* As₂Be₂Sb₂Sr₃ in C2/m, monoclinic: ML-r2SCAN+rVV10 elastic constant (C13) 23 GPa
* Pd₂Se₄V in C2/m, monoclinic: ML-DFT-r2SCAN elastic constant (C13) 60 GPa
* CoGa₅Ru₄ in P4/mmm, tetragonal: ML-DFT-r2SCAN elastic constant (C13) 153 GPa
* As₃HfLa₂ in Cmcm, orthorhombic: ML-r2SCAN+rVV10 elastic constant (C13) 50 GPa
* Hf3Zr4W3C10 in P63/mmc: ML-DFT-r2SCAN elastic constant (C13) 144 GPa
* CuSc₅Zn₄ in P4/mmm, tetragonal: ML-DFT-r2SCAN elastic constant (C13) 66 GPa
* BrLaTe in Pnma, orthorhombic: ML-r2SCAN+rVV10 elastic constant (C13) 38 GPa
* Ba₂CoMg₃ in Cm, monoclinic: ML-DFT-r2SCAN elastic constant (C13) 12 GPa
* PbS₂ in Ibam, orthorhombic: ML-r2SCAN+rVV10 elastic constant (C13) 24 GPa
* SiYZr in P4/nmm, tetragonal: ML-DFT-r2SCAN elastic constant (C13) 49 GPa
* Ge₄Li₇MgPt₃RuSc₂ in I4mm, tetragonal: ML-DFT-r2SCAN elastic constant (C13) 58 GPa
* MgNiRh₂Sc₄ in R3̄m, rhombohedral: ML-DFT-r2SCAN elastic constant (C13) 78 GPa
* As₄Ca₂GaPt₂Sc₃ in P4/mmm, tetragonal: ML-DFT-r2SCAN elastic constant (C13) 46 GPa
* AlLaSn₂Zn in Amm2, orthorhombic: ML-DFT-r2SCAN elastic constant (C13) 43 GPa
* Ni₂Sn in P6₃/mmc, hexagonal: ML-DFT-r2SCAN elastic constant (C13) 102 GPa
* AuBaSi in P6̄m2, hexagonal: ML-DFT-r2SCAN elastic constant (C13) 34 GPa